Crystal, Space group, Functional, Interband imaginary permittivity ε″ at 2 eV
HgSn2Bi2, C2/m, ML-r²SCAN+rVV10, 20.4
Ni3Sn2S2, "R-3m, no. 166", ML-r²SCAN+rVV10, 16.1
VN, F-43m, ML-r2SCAN meta-GGA, 15.9
SrPdZn2, "R-3m, no. 166", ML-r2SCAN meta-GGA, 6.8